Rough figures, taken from calculations and perturbed at random

1. crystalline InGaZnO4, with Ga and Zn ordered in rows, nearest-neighbor pair of the Ga vacancy and Zn in place of one Ga atom: approximate HSE06 (remark: v_Ga(-2) can rearrange into a lower defect; v_Ga can rearrange into a lower defect) binding energy associated with Zn_Ga(-1) + v_Ga(-2) → Zn_Ga–v_Ga(-3) -0.51 eV
2. monoclinic HfO2, F_O-S_O pair: approximate HSE06 (remark: a level of F_O–S_O may be missing) binding energy (positive if they attract) (between neutral defects) 0.26 eV
3. monoclinic ZrO2, Nb_Zr-Sc_Zr complex: approximate HSE06 -1/-2 thermodynamic level below the CBM 0.56 eV
4. wurtzite GaN, Ga at an interstitial site with P at a site normally held by N as its nearest neighbour: approximate HSE06 neutral complex dissociation energy 0.44 eV
5. α-quartz SiO2 in P3221, C on the O sublattice immediately neighbouring C on the Si sublattice: approximate HSE06 (remark: C_O–C_Si(-2) has rearranged away from the named sites) binding energy of the -2 complex 1.38 eV
6. SiC, P_Si–V_Si complex in charge state 0, 3C, unpaired electrons: 1: approximate r2SCAN migration enthalpy (in all three dimensions) 4.81 eV
7. zinc-blende CdTe in F-43m, As on Te's site next to As on Te's site: approximate HSE06 (remark: a lower state of As_Te–As_Te(-1) may be missing) energy released by the reaction As_Te(-1) + As_Te(0) → As_Te–As_Te(-1) 0.14 eV
8. α-Al2O3, carbon at an aluminum site paired with a missing oxygen atom: approximate HSE06 (remark: C_Al–v_O(-4) can rearrange into a lower defect; C_Al–v_O(-4) may not be converged; C_Al–v_O can rearrange into a lower defect; the host may rearrange around C_Al–v_O(-4); the host may rearrange around C_Al(-3)) Fermi-level-dependent binding energy at the conduction band's bottom 1.66 eV
9. w-AlN, Al monovacancy paired with S substituting for N at nearest-neighbour distance: approximate HSE06 (remark: S_N–v_Al can rearrange into a lower defect; v_Al can rearrange into a lower defect) binding energy (positive if they attract) (Fermi level at the valence band's top) 1.31 eV
10. zinc-blende AlAs, substitutional C on the As site as a nearest neighbour of a single H interstitial: approximate HSE06 binding energy when E_F lies at mid-gap 1.25 eV
11. beta-Ga2O3 in C2/m, nearest-neighbor pair of an O_i interstitial and Al on the Ga site: approximate HSE06 energy lowering upon pairing, Al_Ga(0) + O_i(+1) → Al_Ga–O_i(+1) -0.11 eV
12. bixbyite In2O3, Mo_In-O_i complex: approximate HSE06 binding energy associated with Mo_In(+1) + O_i(0) → Mo_In–O_i(+1) 1.74 eV
13. bixbyite Y2O3, O vacancy: approximate HSE06 distance of the +2/+1 level below the conduction band 2.51 eV
14. alpha-BeO, Li at a Be site paired with Li at a Be site: approximate HSE06 binding energy (Fermi level at mid-gap) -0.92 eV
15. Ge-I, As on Ge's site next to Bi on Ge's site: approximate HSE06 transition level above valence band (+2/0) 0.62 eV
16. W in Im-3m, Re substituting W and migrating via a W vacancy, bcc: approximate r2SCAN (remark: The final single points moved r2SCAN's barrier by +0.27 eV, so it depends on the k-points, or on which electronic state a run finds) energy barrier for diffusion (excluding formation) (in all three dimensions) 1.68 eV
17. CuAu-I ordered InGaAs2, Be on the Ga sublattice and one Be atom in place of a host Ga atom side by side, an ordered alloy: approximate HSE06 (remark: Be_Ga–Be_Ga(-2) can rearrange into a lower defect) binding energy for E_F pinned at mid-gap -0.32 eV
18. HfZrO4 in Pc, complex of substitutional F on the O site and the F-on-O substitution at nearest-neighbour separation, an ordered alloy: approximate HSE06 binding energy of the pair in charge state +2 -0.18 eV
19. diamond, Be_C substitution: approximate HSE06 transition level above valence band (0/-1) 1.07 eV
20. hexagonal La2O3, substitutional Si on the La sublattice next to Y at a La site: approximate HSE06 (remark: Si_La–Y_La(-1) has rearranged away from the named sites; the host may rearrange around Si_La–Y_La(-1)) location of ε(+1/-1) above the valence band edge 4.28 eV
21. zinc-blende InP, P occupying one In site immediately neighbouring Be substituting for In: approximate HSE06 pair binding energy at total charge -1 -0.04 eV
22. rutile GeO2, N at a site normally held by O in the first coordination shell of the Ga_Ge substitutional defect: approximate HSE06 (remark: Ga_Ge–N_O(+4) may not be converged; Ga_Ge–N_O(+3) has rearranged away from the named sites) +4/+3 level below the conduction band minimum 2.46 eV
23. Si, H atom at an interstitial site carrying total charge -1, diamond-cubic: approximate HSE06 migration energy (in all three dimensions) 0.63 eV
24. wurtzite ZnO, Ag on the Zn sublattice adjacent to Mg occupying one Zn site: approximate HSE06 (0/-1) level measured from the valence band maximum 1.64 eV
25. zinc-blende GaAs in F-43m, B substituting for Ga and B at a site normally held by Ga on neighbouring sites: approximate HSE06 complex binding energy with E_F at mid-gap 0 eV
26. tetragonal SrTiO3, Zn in interstitial configuration in charge state +2: approximate HSE06 migration barrier (in all three dimensions) 1.3 eV
27. bulk hexagonal BN, nearest-neighbor pair of a nitrogen vacancy and beryllium in place of one boron atom: approximate HSE06 binding energy (positive if they attract) (Fermi level at mid-gap) 3.27 eV
28. zinc-blende SiGe, V_Ge vacancy paired with a H_i interstitial, an ordered alloy: approximate HSE06 (remark: v_Ge–H_i(-2) can rearrange into a lower defect; v_Ge(-1) can rearrange into a lower defect) binding energy associated with v_Ge(-1) + H_i(-1) → v_Ge–H_i(-2) 1.9 eV